ML estimates:

Calculations on the (101) WSn2O5 surface (C2/m) with ML-r²SCAN yield an ionization potential of 5.75 eV.